Neural-network predictions (not simulated directly):

ML-r2SCAN+rVV10 with HSE06 band edges run on In2Ge2O7 (010) [C2/m] with a GaS (0001) [P6_3/mmc] overlayer finished: VBO (GaS − In2Ge2O7) = 1.44 eV
ML-r2SCAN+rVV10 with HSE06 band edges run on Ba3V2O8 (01-12) [R-3m] with a RuSb2 (110) [Pnnm] overlayer finished: VBO (RuSb2 − Ba3V2O8) = 3.26 eV